Surrogate-model predictions

ML-predicted HSE06 gives S(i) carrying total charge 0 in HfZrO4 (ordered ferroelectric) a diffusion barrier of 0.94 eV. surrogate r2SCAN gives Ti substituting Ga and migrating via a Ga vacancy with charge -4 in GaSb (F-43m) (zinc-blende) a migration enthalpy of 1.95 eV. ML-HSE06 gives a single Cr interstitial as a nearest neighbour of Au on the C sublattice in diamond an equilibrium binding energy at mid-gap of 4.82 eV. estimated HSE06 gives one Co atom in an interstitial position adjacent to Cr at an interstitial site in wurtzite AlN a binding energy of the +1 complex of 0.8 eV.